{"formula": "amorphous Si46Se49S5", "xc": "ML-r²SCAN+rVV10", "remark": "a learned potential made the glass", "mean bond length [Å]": 2.305}
{"formula": "TmBi2O4Br", "sg": "No. 123", "xc": "ML-r2SCAN", "mean longitudinal polar phonon [meV]": 44.5}
{"formula": "YCuO2", "sg": "No. 11", "case": "at T = 300 K", "xc": "ML-r²SCAN+rVV10", "tunnelling percent of conductivity": 1.5}
{"formula": "Zn9Ni4Pd4", "sg": "No. 71", "xc": "ML-r2SCAN", "sunlight absorbed by an opaque piece [%]": 33.2}